Predictions of a model fitted to DFT for materials that may not exist (not simulated directly):

ML-r2SCAN on a learned potential's paths predicts that diffusion of interstitial Ca in CaBiO(BO3) (Pnma, orthorhombic) (ion charge: 2, path: the easiest) has a migration barrier of 0.37 eV.
ML-HSE06 on a learned potential's paths gives v_P migration in In2(HPO3)3 (P6_3/m, hexagonal) (ion charge: 2, path: the easiest) a migration barrier of 1.68 eV.
ML-HSE06 on a learned potential's paths predicts that v_Be migration in Mg4BeSe5 (I-4, tetragonal) (ion charge: 2, path: the easiest) has a migration barrier of 1.30 eV.
ML-r2SCAN on a learned potential's paths gives diffusion of interstitial In in Hf2Ni2InBi (R-3, rhombohedral) (ion charge: 3, path: the easiest) a migration barrier of 0.95 eV.
ML-r2SCAN on a learned potential's paths gives diffusion of interstitial La in Sr3La9Sn6Ge2 (Pm-3n, cubic) (path: the easiest) a migration barrier of 0.62 eV.
ML-r2SCAN on a learned potential's paths predicts that Se migration by the vacancy mechanism in VTeSe (R-3m) (path: the easiest) has a migration barrier of 1.24 eV.
ML-r2SCAN on a learned potential's paths gives v_Ti migration in ordered Ti1.5Hf0.5Si (R-3m, rhombohedral) (path: the easiest) a migration barrier of 1.45 eV.
ML-r2SCAN on a learned potential's paths predicts that Te migration by the vacancy mechanism in MgTe (Fm-3m) (charge: -2, path: the easiest) has a migration barrier of 1.45 eV.
ML-r2SCAN+rVV10 on a learned potential's paths gives v_Ba migration in BaAg2GeSe3S (Cm, monoclinic) (ion charge: 1, path: the easiest) a migration barrier of 1.34 eV.
ML-r2SCAN on a learned potential's paths predicts that N migration by the interstitial mechanism in NdInVN3 (P21/c) (path: the easiest) has a migration barrier of 1.10 eV.
ML-r2SCAN on a learned potential's paths gives diffusion of interstitial N in Hf2V2N3 (C2/m, monoclinic) (path: the easiest) a migration barrier of 1.63 eV.
ML-r2SCAN on a learned potential's paths gives Mg migration by the interstitial mechanism in MgCr10WC10N2 (P4/mmm) (path: the easiest) a migration barrier of 0.72 eV.
ML-r2SCAN on a learned potential's paths gives B migration by the interstitial mechanism in YHf7B16 (P6/mmm) (path: the easiest) a migration barrier of 0.64 eV.
ML-r2SCAN on a learned potential's paths gives v_Ti migration in Zr2Ti2Rh (I4/mmm, tetragonal) (path: the easiest) a migration barrier of 0.65 eV.
ML-r2SCAN+rVV10 on a learned potential's paths gives Te migration by the interstitial mechanism in Mg3CdTe4 (P-43m) (path: the easiest) a migration barrier of 0.30 eV.
ML-HSE06 on a learned potential's paths gives diffusion of interstitial O in MgO (Fm-3m, cubic) (path: the easiest) a migration barrier of 0.87 eV.